Estimates for ideal, clean interfaces

We ran ML-estimated r2SCAN+rVV10 on Gd2BiO2(001) with a Fe4N(111) overlayer and found that its ideal work of separation is 3 J m⁻². When Rb2Te(110) with an InN(10-10) overlayer is calculated with ML-estimated r2SCAN+rVV10, the ideal work of separation is 1 J m⁻². We ran ML-estimated r2SCAN+rVV10 on LiNbO2(0001) with a KAlF4(102) overlayer and found that its ideal work of separation is 0.7 J m⁻². We ran ML-estimated r2SCAN+rVV10 on ScCl3(0001) with a CuMnAs(100) overlayer (remark: this method failed a lab check: work of separation) and found that its ideal work of separation is 0.3 J m⁻². When cubic CdSe(100) with a NaMgAs(101) overlayer is calculated with ML-estimated r2SCAN+rVV10, the ideal work of separation is 0.9 J m⁻². We ran ML-estimated r2SCAN+rVV10 on P63/mmc Ti(10-10) on Cmcm YSi(010) and found that its ideal work of separation is 2.5 J m⁻². We ran ML-estimated r2SCAN+rVV10 on Pm-3m ScAl3(111) on I4/mmm NbPd3(112) and found that its ideal work of separation is 4 J m⁻². When GaPO4(10-12) with a Ga2AsP(112) [zincblende (110)] overlayer is calculated with ML-estimated r2SCAN+rVV10, the ideal work of separation is 0.6 J m⁻².